Approximate values from a learned model for real and hypothetical materials (not calculations):

## Al1 Nd3 Se6 (space group Cmc2_1, No. 36)
ML-HSEsol results
ion-clamped dielectric constant: 6.4

## La3 Mn4 Si4 (space group I-43m, No. 217)
ML-HSE06 results
predicted VBM–CBM gap: 0.0 eV

## AuBa on amorphous ZrO2 with 7 O/nm² between them
ML-r²SCAN results
remark: a learned potential made the glass; this method failed a lab check
gate electrode EWF: 3.9 eV

## B4 Ga12 Hf9 O48 Si3(010) slab (space group P2/c, No. 13)
ML-r²SCAN results
ionization energy: 7.3 eV

## S1 Se1 Si3 W4 Zr3(001) slab (space group Pm, No. 6)
ML-RPBE results
N adsorption energy (RPBE): 0.2 eV

## a-Te0.47Ta0.22K0.23Hf0.08O1.765
ML-r²SCAN results
remark: a learned potential made the glass
zero-frequency dielectric constant: 17

## RuSnSe (space group P213), at 300 K
ML-r²SCAN results
lattice thermal conductivity without isotope scattering: 10 W/(m K)

## PdSb2/H-terminated diamond (110) interface
ML-r²SCAN with HSE06 band edges results
remark: this method failed a lab check
n-SBH: 4.9 eV

## Mg1 P2 Rh2 (space group I4/mmm, No. 139)
ML-PBEsol results
predicted VBM–CBM gap: 0.0 eV

## Co3 Ir3 Mn1 Rh9 (space group Cmcm, No. 63), neutral point defect V_Mn, Mn-rich chemical potentials
ML-r²SCAN results
ΔEf: 2.6 eV

## a-W0.93Ge0.07O2.93
ML-r²SCAN+rVV10 results
remark: a learned potential made the glass
ΔEf: -2.2 eV/atom

## Cr (space group P63/mmc), dilute La solute
ML-r²SCAN results
heat of solution ΔH_sol from the pure element: 4.6 eV